formula, functional, remark, electron barrier [eV]
Co(10-10)/ML PbI2, ML-r²SCAN+rVV10 with HSE06 band edges, this method failed a lab check, -0.1
monolayer MoSSe (S side down) on graphite, ML-r²SCAN+rVV10 with HSE06 band edges, this method failed a lab check, 0.2
monolayer α-In2Se3 (tetrahedral In down) on Ir(100), ML-r²SCAN+rVV10 with HSE06 band edges, this method failed a lab check, 0.1
PtTe2/ML HfSe2, ML-r²SCAN+rVV10 with HSE06 band edges, this method failed a lab check, 0.2
monolayer PdSe2 on ZrC(100), ML-r²SCAN+rVV10 with HSE06 band edges, this method failed a lab check, 0.9
Cd(10-10)/ML MoSi2N4, ML-r²SCAN+rVV10 with HSE06 band edges, this method failed a lab check, 0.3
Zn(10-10)/ML Sb2Te3, ML-r²SCAN+rVV10 with HSE06 band edges, this method failed a lab check, -0.1
In(101)/ML WSi2N4, ML-r²SCAN+rVV10 with HSE06 band edges, this method failed a lab check, 0.8
TaC(100)/ML HfS2, ML-r²SCAN+rVV10 with HSE06 band edges, this method failed a lab check, 0.3
CoSi2(111)/ML SnO, ML-r²SCAN+rVV10 with HSE06 band edges, this method failed a lab check, 1.6
Ni(111)/ML GeSe, ML-r²SCAN+rVV10 with HSE06 band edges, this method failed a lab check, 0.9
monolayer Bi2Se3 on Cu(110), ML-r²SCAN+rVV10 with HSE06 band edges, this method failed a lab check, -0.8
PdBi2/ML BiOBr, ML-r²SCAN+rVV10 with HSE06 band edges, this method failed a lab check, -0.4
Cu(100)/ML SnS, ML-r²SCAN+rVV10 with HSE06 band edges, this method failed a lab check, 0.8
RuAl(110)/ML Bi2Se3, ML-r²SCAN+rVV10 with HSE06 band edges, this method failed a lab check, -0.5
IrTe2/ML Sb2Te3, ML-r²SCAN+rVV10 with HSE06 band edges, this method failed a lab check, 0.2
NiAl(110)/ML SnSe2, ML-r²SCAN+rVV10 with HSE06 band edges, this method failed a lab check, 0.4
CoSi2(111)/ML α-In2Se3 (tetrahedral In down), ML-r²SCAN+rVV10 with HSE06 band edges, this method failed a lab check, 0.8
Pd(100)/ML h-BN, ML-r²SCAN+rVV10 with HSE06 band edges, this method failed a lab check, 2.9
Ru(0001)/ML ZrS3, ML-r²SCAN+rVV10 with HSE06 band edges, this method failed a lab check, 0.2
Rh(110)/ML Bi2Te3, ML-r²SCAN+rVV10 with HSE06 band edges, this method failed a lab check, -0.5
monolayer WS2 on Cd(0001), ML-r²SCAN+rVV10 with HSE06 band edges, this method failed a lab check, 0.3
RhTe2/ML PdS2, ML-r²SCAN+rVV10 with HSE06 band edges, this method failed a lab check, 1.0
Bi(0001)/ML MoSe2, ML-r²SCAN+rVV10 with HSE06 band edges, this method failed a lab check, 0.3